Estimates for ideal, clean interfaces

With surrogate r2SCAN+rVV10, we obtain for orthorhombic Al₄CO₄(110) deposited on rhombohedral LiRhO₂(0001) a work of separation W_sep of 1.47 J m⁻².

Calculations on C2/m Nb6C5(11-1) on Pm-3m LuMg(111) with surrogate r2SCAN+rVV10 yield a work of separation W_sep of 3.64 J m⁻².

With surrogate r2SCAN+rVV10, we obtain for P21/c Bi2O3(010) on Pbcn BiVO4(010) a work of separation W_sep of 0.45 J m⁻².

Calculations on tetragonal ZrSiS(001) deposited on CsCl-type LiTl(110) with surrogate r2SCAN+rVV10 yield a work of separation W_sep of 0.79 J m⁻².

With surrogate r2SCAN+rVV10, we obtain for R-3m KYS2(0001) on I41/amd TbPO4(100) a work of separation W_sep of 0.34 J m⁻².

Calculations on hexagonal NbSi₂(10-10) deposited on trirutile Bi₂MgO₆(110) with surrogate r2SCAN+rVV10 (remark: this method failed a lab check: work of separation) yield a work of separation W_sep of 5.69 J m⁻².

With surrogate r2SCAN+rVV10, we obtain for cubic ZrRh₃(100) deposited on L12 VRh₃(110) a work of separation W_sep of 5.3 J m⁻².

Calculations on Pm-3m ScPd3(100) on Pmc21 AlInN2(010) [wurtzite (10-10)] with surrogate r2SCAN+rVV10 (remark: this method failed a lab check: work of separation) yield a work of separation W_sep of 2.89 J m⁻².

Calculations on Fm-3m Pt(100) on I4/mmm NbPd3(001) with surrogate r2SCAN+rVV10 yield a work of separation W_sep of 6.7 J m⁻².

Calculations on Fd-3m NdMg2(111) on Fm-3m KCl(100) with surrogate r2SCAN+rVV10 (remark: this method failed a lab check: work of separation) yield a work of separation W_sep of 0.36 J m⁻².

Calculations on orthorhombic ZrSi(001) deposited on trigonal Sc₂C(0001) with surrogate r2SCAN+rVV10 yield a work of separation W_sep of 2.4 J m⁻².

Calculations on Cu₂O(111) covered by Be(0001) with surrogate r2SCAN+rVV10 (remark: this method failed a lab check: a work of adhesion's change between two substrates) yield a work of separation W_sep of 2.95 J m⁻².